Surrogate-model predictions

| Compound | Space group | Case | Method | Result |
|---|---|---|---|---|
| zinc-blende GaAs | - | complex of a Sr atom occupying a Ga site and a missing As atom | ML-HSE06 | fixed-charge binding energy (q = +2) 1.98 eV |
| zinc-blende ZnTe | - | tin on the zinc site next to titanium on the zinc site | ML-predicted HSE06 | binding energy, neutral complex from neutral partners 0.18 eV |
| HfO2 | Pca21 | interstitial C next to interstitial vanadium (V, which isn't a vacancy) | surrogate DFT-HSE06 | binding energy (positive if they attract) (C_i(-2) + vanadium_i(-2) → C_i–vanadium_i(-4)) 0.41 eV |
| β-Ga2O3 | C2/m | complex of Be in place of one Ga atom and an O atom at an interstitial site | ML-estimated HSE06 | complex binding energy, Be_Ga(-1) + O_i(0) → Be_Ga–O_i(-1) 0.56 eV |
| 4H-SiC | - | Be_Si-Cl_Si pair | ML-estimated HSE06 | energy lowering upon pairing, Be_Si(-1) + Cl_Si(+2) → Be_Si–Cl_Si(+1) 2.58 eV |
| bixbyite In2O3 | - | Ba-on-In substitution paired with one In atom in an interstitial position at nearest-neighbour distance | ML-estimated HSE06 | Fermi-level-dependent binding energy at the host's own trapped hole's level 0.76 eV |
| 2H-WSe2 | - | Lu on W's site next to interstitial Fe | ML-HSE06 | binding energy (Fermi level at the valence band's top) 0.92 eV |
| zinc-blende InP | F-43m | Be on the In sublattice as a nearest neighbour of B at a site normally held by In | estimated HSE06 | binding energy of the neutral pair -0.16 eV |
| diamond cubic Si | Fd-3m | Pd_Si-S_Si pair | estimated HSE06 | binding energy when E_F lies at mid-gap 1.54 eV |
| hexagonal La2O3 | P-3m1 | nearest-neighbour pair of a single Sr atom replacing La and Sc occupying one La site | estimated HSE06 | pair binding energy at total charge -2 0.05 eV |
| h-BN | - | Se_N-Si_B complex | surrogate HSE06 | binding energy of the neutral pair 3.12 eV |
| 2H-MoS2 | P63/mmc | Na on Mo's site next to Ta on Mo's site | estimated HSE06 | pair binding energy (Na_Mo(-1) + Ta_Mo(-1) + h⁺ → Na_Mo–Ta_Mo(-1)) 0.31 eV |